Surrogate-model predictions for real and hypothetical materials (not calculations):

| Formula | Symmetry | Method | Interband ε2 (1.5 eV) |
|---|---|---|---|
| Ga4GeAs3 | I-42m, no. 121 | ML-r2SCAN | 2.33 |
| CaYNb2V2Ag4 | F-43m | ML-r2SCAN | 29.2 |
| RuIrSn2 | Fm-3m, no. 225 | ML-r2SCAN | 16.8 |
| Sr2Sm2AlSi8Pd7 | P-4m2, no. 115 | ML-r2SCAN | 14.3 |
| Nb4Fe5Al | P4/mmm | ML-r2SCAN | 31.9 |
| Hf2Sc3TiP4 | P-1, no. 2 | ML-r2SCAN | 19.5 |
| K2In3PdSi4 | P-4m2, no. 115 | ML-r2SCAN | 14.7 |
| BaNd2Sn2O | P4/mmm, no. 123 | ML-r2SCAN | 12.4 |
| Pd5SiNi | P4/mmm, no. 123 | ML-r2SCAN | 27.7 |
| Ca4La3H12 | Im-3m, no. 229 | ML-r2SCAN | 1.75 |
| BaPt4Ga | R-3m | ML-r2SCAN | 26.7 |
| GaRhAl4Si2 | P4/mmm | ML-r2SCAN | 33.4 |